Estimates, from a fitted model

# ML-estimated work function [electron volts]; ML-estimated volume per atom V₀ [Å³]; ML-estimated bulk modulus B [GPa]; ML-estimated Youngs modulus [GPa]
Hf3O4 = 3.3 12.15 198 254
PdBaSeF = 4.2 21.2 62 68
BaAl0.7Gd0.3Cl5 = 4.5 27.8 25.0 28.0
Ge15F17 = 4.8 17.80 16.5 25.0
ZrS0.45Se1.55 = 5.3 24.5 36.7 59
La0.7Ba0.3B6 = 2.5 10.50 167 323
Yb3Ge5 = 3.7 21.1 71 97
Sr2Mn3Zn22 = 4.0 16.47 77 117
Cu2PbWSe5 = 5.1 24.7 30.4 37.8
Sr0.54La0.46B6 = 2.6 10.07 170 342
R-3m Y0.25Bi1.75Te1.9Se1.1 = 5.1 31.8 41.0 50.0
ZrZnN2 = 4.4 12.35 174 232
P-3m1 ZrS1.1Se0.9 = 5.3 23.8 37.0 60
BaO6 (barium ozonide) = 4.9 15.70 24.4 27.6
Li12TiN4F8 = 4.2 9.34 59 107
Ti0.95Si0.05 = 4.2 17.16 109 134